{"compound": "non-crystalline Ge12Sn18Si10Te60", "method": "ML-r2SCAN+rVV10", "remark": "a learned potential made the glass", "Young's modulus [GPa]": 22.4}
{"compound": "non-crystalline 42.9In2O3-35.7B2O3-21.4GeO2 (mol%)", "method": "ML-r2SCAN+rVV10", "remark": "a learned potential made the glass", "Young's modulus [GPa]": 84}
{"compound": "non-crystalline 49.1HfO2-22.7Al2O3-28.2ZrO2 (mol%)", "method": "ML-r2SCAN+rVV10", "remark": "a learned potential made the glass", "Young's modulus [GPa]": 149}
{"compound": "amorphous Ge10Sb16Se74", "method": "ML-r2SCAN+rVV10", "remark": "a learned potential made the glass", "Young's modulus [GPa]": 15.7}
{"compound": "non-crystalline Zn13Sb87", "method": "ML-r2SCAN+rVV10", "remark": "a learned potential made the glass", "Young's modulus [GPa]": 34.9}
{"compound": "amorphous Zr58Te27Hf15 oxide", "method": "ML-r2SCAN+rVV10", "remark": "a learned potential made the glass", "Young's modulus [GPa]": 98}
{"compound": "a-Fe41W54Si5", "method": "ML-r2SCAN", "remark": "a learned potential made the glass; the modulus is about 15% above a fully relaxed glass's", "Young's modulus [GPa]": 189}
{"compound": "amorphous Te41B31N28 at 2.064 g/cm³", "method": "ML-r2SCAN+rVV10", "remark": "a learned potential made the glass", "Young's modulus [GPa]": 46.7}
{"compound": "amorphous Te30As48Se22", "method": "ML-r2SCAN+rVV10", "remark": "a learned potential made the glass", "Young's modulus [GPa]": 18.6}
{"compound": "non-crystalline 55Sc2O3-45Y2O3 (mol%)", "method": "ML-r2SCAN+rVV10", "remark": "a learned potential made the glass", "Young's modulus [GPa]": 126}
{"compound": "amorphous Co87Zr5B8", "method": "ML-r2SCAN", "remark": "a learned potential made the glass; the modulus is about 15% above a fully relaxed glass's", "Young's modulus [GPa]": 154}
{"compound": "non-crystalline 30.7In2O3-43.1SnO2-26.1MgO (mol%)", "method": "ML-r2SCAN+rVV10", "remark": "a learned potential made the glass", "Young's modulus [GPa]": 118}